Q: What does ML-r2SCAN+rVV10 give for Ac₃Y₆CuSi₃Ag₂Se₂₁ (C2)?
A: The predicted energy gap is 1.61 eV.

Q: What does ML-r²SCAN give for Ba9Er4Mn8Sb3O36 (Imm2) (remark: 4f levels left out)?
A: The predicted energy gap is 0.04 eV.